Neural-network predictions for possibly hypothetical materials (not first-principles results)

According to ML-r²SCAN+rVV10 with HSE06 band edges, A15 trichromium silicide (100)/orthorhombic InGaN₂ (010) [wurtzite (10-10)] (remark: this method failed a lab check) has an n-type SBH of -0.12 eV.

According to ML-DFT-r2SCAN, amorphous SiO2/HfO2 with an oxide layer of 50% Ac and 50% V (remark: a learned potential made the glass; this method failed a lab check; the HfO2 is largely crystalline) has a Vt shift of -0.407 V.

At the ML-r²SCAN+rVV10 level, amorphous Ti63W21Hf16 oxide (remark: a learned potential made the glass) shows a per-atom formation energy of -3.08 eV atom⁻¹.

According to ML-DFT-r2SCAN, a (010)-oriented orthorhombic CuInThTe₃ surface (Cmcm) has an ionization potential (IP) of 4.67 eV.

According to ML-r²SCAN+rVV10 with HSE06 band edges, the Hᵢ defect in orthorhombic Ca₅Ga₂Sb₆ (Pbam) (remark: further charges may be stable) has a (-1/0) level relative to the valence band maximum of 0.15 eV.

At the ML-DFT-r2SCAN level, cubic LaNi₄Sn₁₂ (Im3̄) shows a Drude plasma energy ħΩ_p of 3.24 eV.

At the ML-r²SCAN+rVV10 level, 78.9SnO₂–8.1In₂O₃–13HfO₂ glass (mol%) (remark: a learned potential made the glass) shows a per-atom formation energy of -1.98 eV atom⁻¹.

According to ML-r²SCAN+rVV10 with HSE06 band edges, monoclinic Pt₆Si₅ (001)/rhombohedral SrNiF₆ (112̄0) (remark: this method failed a lab check) has an n-type SBH of 0.51 eV.